Estimates, from a fitted model

For each compound: ML-estimated modulus of rigidity [GPa]; ML-estimated enthalpy of formation [eV per atom]
intermetallic Nd0.15Tm0.85: 26.3 -0.08
barium cadmium iron germanide Ba4Cd3FeGe4: 24.2 -0.48
rubidium indium oxide RbInO2 [P63/mmc, No. 194]: 49.7 -1.82
Eu2SrSm2O7: 62 -3.56
intermetallic LaTiMo: 23.9 -0.02
C1 La1 Ni2 S2: 49.4 -0.90
titanium cadmium nickel antimonide TiCdNi2Sb2: 46.3 -0.46
Ca2FeCo2F11: 30.7 -3.08
intermetallic Ni3.04Al0.792Ga0.088Ta0.08: 82 -0.39
Al1 Ge2 Na1 O6: 67 -2.42
sodium gallium fluoride Na3GaF6: 25.7 -3.06
Na6Al3V2Cr9S26: 24.7 -1.09
intermetallic MnNbMo: 89 -0.10
Ga2 Mn1 O16 Ti3 Zr3: 70 -3.12
chromium carbide Cr2C: 136 -0.16
Sc3Zn21C13Ru: 76 -0.06
O1 Se1 Ti1: 30.8 -2.18
Fe1 H10 N3 Na4 [I213, No. 199]: 16.1 -0.31
Ge3 Nd2 Ni1: 48.4 -0.85
intermetallic FePdRu: 87 0.00
Ti0.885Cr0.112O0.0005S0.0013: 41.6 0.00
titanium chromium carbide Ti0.95Cr0.05C0.97: 191 -0.94
intermetallic Y2Al: 30.3 -0.39
PSb2TmZn3: 32.4 -0.51